Machine-learning estimates, not calculations

compound; space group; case; method; result
tetragonal SrTiO3; I4/mcm; Ga on O's site next to a vacancy of Ti; estimated hybrid DFT (HSE06); binding energy of the complex (neutral defects, energy released on pairing) 5.49 eV
h-BN; P63/mmc; interstitial Cu next to interstitial H; estimated hybrid DFT (HSE06); binding energy of the complex ((Cu_i-H_i)^{0} formed from Cu_i^{+1} + H_i^{-1}, energy released on pairing) 2.15 eV
A-type La2O3; -; In_La-W_La pair; estimated hybrid DFT (HSE06); binding energy of the complex ((In_La-W_La)^{+3} formed from In_La^{0} + W_La^{+3}, energy released on pairing) 0.47 eV
alpha-quartz SiO2; P3221; Cu_Si-Sc_Si pair; estimated hybrid DFT (HSE06); binding energy of the complex ((Cu_Si-Sc_Si)^{+1} formed from Cu_Si^{+1} + Sc_Si^{0}, energy released on pairing) 1.43 eV